Estimates for ideal, clean interfaces

the hexagonal Pd2Si (11-21)/hexagonal Nb2AlC (0001) interface was studied in estimated r2SCAN+rVV10, where its work of separation equals 4.27 J/m².

Within estimated r2SCAN+rVV10, Pnma Cr3C(010) on Pm-3m MgPd(100) is found to have a work of separation of 4.14 J/m².

Within estimated r2SCAN+rVV10, the tetragonal LuPO4 (100)/cubic KBr (110) interface is found to have a work of separation of 0.46 J/m².

the orthorhombic Si2N2O (100)/rhombohedral KLaTe2 (0001) interface was studied in estimated r2SCAN+rVV10, where its work of separation equals 0.72 J/m².

a Rh (111)/TaN-terminated Ta2N (10−11) stack was studied in estimated r2SCAN+rVV10 (remark: this method has passed no lab check, and failed one on pairs that react), where its work of separation equals 3.96 J/m².

Within estimated r2SCAN+rVV10, the fcc Al (100)/hexagonal Ti (10-10) interface is found to have a work of separation of 3.64 J/m².

the cubic RuSi (100)/hexagonal BaNiO3 (11-20) interface was studied in estimated r2SCAN+rVV10, where its work of separation equals 1.84 J/m².

the bcc Nb (110)/cubic SrPd2 (111) interface was studied in estimated r2SCAN+rVV10, where its work of separation equals 2.39 J/m².

P63/mmc Er(0001) on Im-3m Cs(110) was studied in estimated r2SCAN+rVV10, where its work of separation equals 0.64 J/m².

Pm-3m Ti3InN(111) on I4/mcm Ta2Si(211) was studied in estimated r2SCAN+rVV10, where its work of separation equals 4.06 J/m².

Within estimated r2SCAN+rVV10, the orthorhombic Ca2Sn (100)/rhombohedral ScBO3 (10-11) interface is found to have a work of separation of 1.07 J/m².

Within estimated r2SCAN+rVV10, the cubic ZrRu (110)/AuCu3-type TmIn3 (110) interface is found to have a work of separation of 3.08 J/m².